Estimates, from a fitted model

# ML-estimated lattice parameter [Å]; ML-estimated characteristic Debye temperature [kelvins]
LiBi(InSe₃)₂ [R3̄], 6.08 191
CaSn₂Rh₂ [I4/mmm], 4.39 257
LuPbCu₄ [F4̄3m], 7.1 249
Eu2RuGe2S6O [P-421m], 9.6 256
NdCuSi₂ [P4/nmm], 4.29 428
Fe₃Te₃C [Fd3̄m], 10.0 203
Ba₀.₅₇Sr₀.₄₃TiO₃ [Pm3̄m], 4.04 482
YSn₄.₃₇Mn₆Ge₁.₆₃ [P6/mmm], 5.36 319
BaSmFe0.9Mn0.1CuO5.15 [P4/mmm], 3.90 388
CuFe₁.₉Co₀.₁Ni₄ [Fd3̄m], 5.76 417
Dy₄HMg [F4̄3m], 9.7 209
Ca0.25Cd0.987Fe0.01Mn0.002Si2.751O6 [R-3], 11.4 507
Sm₀.₃₈Gd₀.₆₂VSe₄ [I4₁/amd], 8.8 203
YMn₂.₄Zn₁₃.₅₆Pt₁.₅₁Al₄.₅₃ [Fd3̄m], 12.5 349
Tl₂Sn(ZrSe₃)₂ [P3̄], 5.44 179
K₃ScCl₆ [Fm3̄m], 10.5 226